# Properties predicted by machine learning for possibly hypothetical materials

Task: estimate the ML-r²SCAN result for a-ZrO$_{2}$ covered by crystalline Al$_{3}$Ta, with 4.5 interfacial O atoms per nm² (remark: a learned potential made the glass; this method failed a lab check).
Answer: effective gate work function φ$_{m}$,eff 3.7 eV

Task: estimate the ML-r2SCAN+U and HSE06 result for V$_{3}$SBr$_{6}$Cl (Cm).
Answer: static relative permittivity 7

Q: What does ML-HSE06 give for CoLu$_{3}$Cd$_{2}$S$_{8}$ (R$\bar{3}$m)?
A: The estimated energy band gap is 1.9 eV.

Task: estimate the ML-r²SCAN result for ScGa/diamond(111).
Answer: interfacial energy 2.5 J m-2